Rough figures, taken from calculations and perturbed at random

{"formula": "In0.5Ga0.5As, with In and Ga in alternate (001) planes (the real alloy is mostly random)", "case": "gallium vacancy", "xc": "approximate HSE06", "remark": "v_Ga can rearrange into a lower defect", "-2/-3 transition level relative to the CBM (downward) [eV]": -0.49}